# Learned estimates of DFT results for materials that may not exist

When the (133) surface of K12As3PS12 (Amm2) is calculated with ML-r2SCAN, the specific surface energy is 0.26 J/m². We ran ML-r²SCAN+rVV10 on aluminum silicon hafnium oxide glass (Al0.59Si0.26Hf0.15O1.705) (remark: a learned potential made the glass) and found that its material density is 4.03 g/cm^3. When Sr2Pd2Al (Fdd2) is calculated with ML-r2SCAN, the average linear thermal expansion coefficient at 300 K is 14.7 ppm/°C. When Zr5Cu5Ge2Pt6 (Cm) is calculated with ML-r2SCAN, the estimated band gap is 0.00 eV.